# Estimates from a network trained on simulations for real and hypothetical materials

ML-r²SCAN+rVV10 run on 2L-V3SiTe6 (remark: this method failed a lab check) finished: work of separation = 0.336 J/m^2
ML-r2SCAN meta-GGA run on Tm(HCO2)3 [R3m] finished: conduction-band effective mass = 1.33 m_e
ML-r²SCAN+rVV10 run on TiN(001) on LaOCl(001) (matlockite structure) (remark: this method failed a lab check) finished: work of separation = 0.35 J/m^2
ML-r²SCAN with HSE06 band edges run on monoclinic C7H4Cl4FGaO [P2_1/m], F_i (remark: further charges may be stable) finished: transition level ε(1-/0) measured from the VBM = 1.85 eV
ML-r²SCAN+rVV10 run on 2L-NiC4N2H8O4 (remark: this method failed a lab check) finished: work of separation = 0.549 J/m^2
ML-r²SCAN+rVV10 run on Pd(111)/W2C(111) (remark: this method failed a lab check) finished: work of separation = 4.04 J/m^2
ML-r²SCAN and r²SCAN+rVV10 run on orthorhombic O1 Sn1 [Pca2_1] finished: optical permittivity ε_opt = 6.15
ML-HSE06 + SOC run on In0.875Ga0.125As/In0.5Ga0.5As0.5Sb0.5 heterostructure, strained to In0.875Al0.125As (001) (remark: this method failed a lab check) finished: valence-band offset (In0.875Ga0.125As minus In0.5Ga0.5As0.5Sb0.5) = -0.38 eV